# Surrogate-model predictions for real and hypothetical materials

With ML-r²SCAN+rVV10 with HSE06 band edges, we obtain for I4/mmm NbPd3(001) on Pnma SrH2(001) (remark: this method failed a lab check) an electron barrier of 0.8 eV. Calculations on the rock-salt NdSb(100)/orthorhombic AlGaN2(100) [wurtzite (11-20)] interface with ML-r²SCAN+rVV10 with HSE06 band edges (remark: this method failed a lab check; 4f levels left out) yield an electron barrier of 1.8 eV. With ML-r²SCAN+rVV10 with HSE06 band edges, we obtain for Pnma PtSi(100) on Pbcn CaB2O4(001), fit 2 (remark: this method failed a lab check) an electron barrier of 3.1 eV. With ML-r²SCAN+rVV10 with HSE06 band edges, we obtain for the tetragonal Zr3Si(100)/cubic C(110) interface, lattice match 3 (remark: this method failed a lab check) an electron barrier of 4.2 eV. With ML-r²SCAN+rVV10 with HSE06 band edges, we obtain for P42/mnm MoO2(101) on P42/mnm GeO2(110) (remark: this method failed a lab check) an electron barrier of 0.4 eV. Calculations on the cubic LaH2(110)/monoclinic TiS3(10-1) interface with ML-r²SCAN+rVV10 with HSE06 band edges (remark: this method failed a lab check) yield an electron barrier of 0.3 eV. With ML-r²SCAN+rVV10 with HSE06 band edges, we obtain for Pm-3m Ti3AlC(110) on P63/m Si3N4(10-10) (remark: this method failed a lab check) an electron barrier of 3.0 eV. With ML-r²SCAN+rVV10 with HSE06 band edges, we obtain for R-3m Bi(01-12) on P63mc GaN(10-10) (remark: this method failed a lab check) an electron barrier of 1.3 eV.